Surrogate-model predictions

Formula  Symmetry  Case  Method  Remark  Result
zinc-blende Si₀.₅Ge₀.₅  F4̄3m, cubic  complex formed by Ni at an interstitial site and Si-site Bi, alloy in an ordered configuration  ML-estimated HSE06  -  pair binding energy for E_F at midgap (energy cost of separating the pair) 0.05 eV
bixbyite In₂O₃  -  complex formed by a missing O atom and antisite O on the In sublattice  ML-predicted HSE06  -  pair binding energy for O(In) (q = -1) + v(O) (q = +2) ⇌ (O(In)–v(O)) (q = +1) (energy cost of separating the pair) 2.33 eV
cubic CeO₂  -  complex formed by Ce-site K and Ce-site C  estimated HSE06  shallow levels aren't counted  (1-/3-) charge transition level above the VBM 1.47 eV
cubic Y2O3  Ia-3  Ca on Y's site next to Zn on Y's site  ML-estimated HSE06  -  pair binding energy for neutral pair from neutral constituents (energy cost of separating the pair) 0.96 eV
wurtzite AlN  P6₃mc, hexagonal  complex formed by Fe at an interstitial site and antisite N on the Al sublattice  ML-predicted HSE06  shallow levels aren't counted  (3-/4-) charge transition level above the VBM 5.48 eV
monoclinic HfO₂  -  complex formed by Hf-site W and Hf-site Ti  ML-HSE06  -  pair binding energy for neutral pair from neutral constituents (energy cost of separating the pair) 0.12 eV
β-Ga₂O₃  C2/m, monoclinic  complex formed by an O self-interstitial and O-site N  estimated HSE06  -  pair binding energy for N(O) (q = +1) + Oᵢ (q = +1) ⇌ (N(O)–Oᵢ) (q = +2) (energy cost of separating the pair) 1.64 eV
rhombohedral perovskite LaAlO₃  -  complex formed by K at an interstitial site and antisite Al on the O sublattice  surrogate HSE06  shallow levels aren't counted  (6+/4+) charge transition level below the CBM 3.02 eV
4H-SiC  P63mc  S on C's site next to interstitial Co  ML-predicted HSE06  -  pair binding energy for S(C) (q = 0) + Coᵢ (q = 0) ⇌ (S(C)–Coᵢ) (q = 0) (energy cost of separating the pair) 0.91 eV
ordered Hf₀.₅Zr₀.₅O₂  Pc, monoclinic  complex formed by Hf-site W and Hf-site Na, alloy in an ordered configuration  surrogate HSE06  -  pair binding energy for Na(Hf) (q = -3) + W(Hf) (q = +2) ⇌ (Na(Hf)–W(Hf)) (q = -1) (energy cost of separating the pair) 1.31 eV
monoclinic ZrO₂  P2₁/c, monoclinic  complex formed by Zr-site Y and Zr-site Mg  ML-HSE06  -  pair binding energy for neutral pair from neutral constituents (energy cost of separating the pair) 0.94 eV
α-Al₂O₃  -  complex formed by Al-site Sb and O-site As  surrogate HSE06  -  pair binding energy for As(O) (q = -1) + Sb(Al) (q = -2) ⇌ (As(O)–Sb(Al)) (q = -3) (energy cost of separating the pair) 0.2 eV